Approximate values from a learned model for materials that may not exist (not first-principles results):

(2 2 -1)-oriented Be2ZnTe3 surface [Cc]
functional: ML-r²SCAN+rVV10
E_surf: 0.5 J/m²

(01-12)-oriented Sc3Al8V21C8 surface [P3m1]
functional: ML-PBEsol
E_surf: 2.4 J/m²

WO2F2 [R32], (01-15) surface
functional: ML-r²SCAN
E_surf: 0.2 J/m²

(0 0 1)-oriented YCoP surface [I4/mmm]
functional: ML-r²SCAN
E_surf: 1.0 J/m²